{"formula": "spinel ZnRh2O4(111) on cubic BeS(111)B", "xc": "ML-r²SCAN+rVV10 with HSE06 band edges", "VBM of ZnRh2O4 relative to BeS [eV]": -0.03}
{"formula": "R-3m CuAlO2(01-12) on F-43m ScNiSb(110)", "xc": "ML-r²SCAN+rVV10 with HSE06 band edges", "VBM of CuAlO2 relative to ScNiSb [eV]": -2.17}
{"formula": "Immm K2PtS2(013) on I-42d CuInS2(101)", "xc": "ML-r²SCAN+rVV10 with HSE06 band edges", "VBM of K2PtS2 relative to CuInS2 [eV]": -0.05}
{"formula": "hexagonal AlN(11-20) on CaAlO2(01-12) (R-3m)", "xc": "ML-r²SCAN+rVV10 with HSE06 band edges", "VBM of AlN relative to CaAlO2 [eV]": -2.53}